Surrogate-model predictions

monoclinic Ni3Sn2TaTe10 (space group #10) / ML-hybrid DFT (HSE06) / estimated VBM–CBM gap 0.00 eV
FeAg2O3(OH) (space group Cm) / ML-hybrid DFT (HSE06) / estimated VBM–CBM gap 1.51 eV
monoclinic Ga3S6Y (space group #11) / ML-hybrid DFT (HSE06) / estimated VBM–CBM gap 2.03 eV
K3Na2GeAs3 (space group Cmce) / ML-hybrid DFT (HSE06) / estimated VBM–CBM gap 1.39 eV
triclinic C16H28N6O16U2 (space group #2) / ML-hybrid DFT (HSE06) / estimated VBM–CBM gap 3.72 eV
triclinic AuO14S2TaTe2 (space group #2) / ML-hybrid DFT (HSE06) / estimated VBM–CBM gap 3.27 eV
rhombohedral Cr2Ga2Se (space group #166) / ML-hybrid DFT (HSE06) / estimated VBM–CBM gap 0.00 eV
DyAgSe2 (space group P3221) / ML-hybrid DFT (HSE06) (remark: 4f levels left out) / estimated VBM–CBM gap 2.07 eV
rhombohedral Ag5Cl8K3 (space group #166) / ML-hybrid DFT (HSE06) / estimated VBM–CBM gap 3.19 eV
tetragonal O6PbTi2 (space group #136) / an ML model of an optimally tuned hybrid with spin-orbit coupling / estimated VBM–CBM gap 2.76 eV
monoclinic Rb2SrTe4U (space group #10) / ML-GW (G₀W₀@r2SCAN) / estimated VBM–CBM gap 1.48 eV
monoclinic Hf2N8Ta2Zn3 (space group #12) / ML-hybrid DFT (HSE06) / estimated VBM–CBM gap 2.11 eV
cubic LaNa3Ni4O12 (space group #204) / ML-hybrid DFT (HSE06) / estimated VBM–CBM gap 0.00 eV
tetragonal AgCCoLa2 (space group #123) / ML-hybrid DFT (HSE06) / estimated VBM–CBM gap 0.00 eV
orthorhombic strontium metavanadate (space group #62) / ML-hybrid DFT (HSE06) / estimated VBM–CBM gap 4.27 eV
triclinic C16H15N3O5 (space group #2) / ML-hybrid DFT (HSE06) / estimated VBM–CBM gap 2.96 eV